Machine-learning estimates, not calculations

compound, functional, remark, result
CuS (0001) [P6₃/mmc]/LiZn (111) [Fd3̄m] interface, ML-predicted r2SCAN+rVV10, -, work of separation per unit area 1.6 J/m²
Ca (001) on top of MgTiO₃ (101̄4), ML-predicted r2SCAN+rVV10, this method failed a lab check: a work of adhesion's change between two substrates, interface separation energy 1.4 J/m²
Ta (110) [Im3̄m]/CaCN₂ (011̄2) [R3̄m] interface, ML-predicted r2SCAN+rVV10, this method failed a lab check: work of separation, work of separation per unit area 1.2 J/m²
Co (101̄0) [P6₃/mmc]/Zn₃Mo₂O₉ (001) [P2₁/m] interface, ML-predicted r2SCAN+rVV10, this method failed a lab check: work of separation, work of separation per unit area 1.3 J/m²
Pm-3m Ca3SnO(110) on I-42d MgGeP2(110), ML-predicted r2SCAN+rVV10, -, work of separation per unit area 1.3 J/m²
HfN (100) [Fm3̄m]/GaSb (100) [F4̄3m] interface, ML-predicted r2SCAN+rVV10, this method failed a lab check: work of separation, work of separation per unit area 1.7 J/m²
Ru (0001) on top of ReB₂ (101̄0), ML-predicted r2SCAN+rVV10, "this method has passed no lab check, and failed one on pairs that react", interface separation energy 5.3 J/m²
Ti₃AlN (111) [Pm3̄m]/LuIr₂ (111) [Fd3̄m] interface, ML-predicted r2SCAN+rVV10, -, work of separation per unit area 5.5 J/m²
GaGeTe (0001) [R3̄m]/Na₂S (111) [Fm3̄m] interface, ML-predicted r2SCAN+rVV10, -, work of separation per unit area 0.2 J/m²
P4/mmm NbIr(100) on P-3m1 TiSe2(0001), ML-predicted r2SCAN+rVV10, -, work of separation per unit area 2.3 J/m²
ZnTe (110) [F4̄3m]/Na₃P (0001) [P6₃/mmc] interface, ML-predicted r2SCAN+rVV10, -, work of separation per unit area 0.3 J/m²
ZrW₂ (110) [Fd3̄m]/TiGa₃ (001) [I4/mmm] interface, ML-predicted r2SCAN+rVV10, -, work of separation per unit area 4 J/m²
CoSi (110) [P2₁3]/LuS (100) [Fm3̄m] interface, ML-predicted r2SCAN+rVV10, -, work of separation per unit area 2 J/m²
VH₂ (111) [Fm3̄m]/C (111) [Fd3̄m] interface, ML-predicted r2SCAN+rVV10, this method failed a lab check: work of separation, work of separation per unit area 4.1 J/m²
W (100) [Pm3̄n]/MoO₂ (001) [P4₂/mnm] interface, ML-predicted r2SCAN+rVV10, -, work of separation per unit area 4.6 J/m²
PbSe (110) [Fm3̄m]/LaYO₃ (100) [Pnma] interface, ML-predicted r2SCAN+rVV10, -, work of separation per unit area 1 J/m²